Formula	Functional	Remark	Formation energy [eV/atom]
amorphous (Y2O3)0.333(HfO2)0.333(GeO2)0.213(SnO2)0.12	ML-r²SCAN+rVV10	a learned potential made the glass	-3.29